Neural-network predictions for known or invented materials:

ML-r²SCAN predicts that Ag2ZnSiSe2S2 (C2) has a static dielectric constant ε0 of 9.4.
ML-r2SCANh gives CsNb3O6(MoO3)2 (Pbcm, #57) a static dielectric constant ε0 of 20.7.
ML-r²SCAN predicts that Ba3Ge2O7 (I4/mmm, #139) has a static dielectric constant ε0 of 21.2.
ML-r2SCAN and r2SCAN+rVV10 gives Nd5Ru2O12 (P21/c) a static dielectric constant ε0 of 18.5.
ML-r2SCAN+U, with HSE06's ε∞ gives ScGaCr2O6 (P-43n, #218) a static dielectric constant ε0 of 15.0.
ML-r²SCAN gives NaLi2YP2O8 (P-1, #2) a static dielectric constant ε0 of 8.6.
ML-r2SCAN and r2SCAN+rVV10 predicts that Ag3NbS4 (Pmm2, #25) has a static dielectric constant ε0 of 7.3.
ML-r²SCAN gives CaRuF6 (R-3, #148) a static dielectric constant ε0 of 5.39.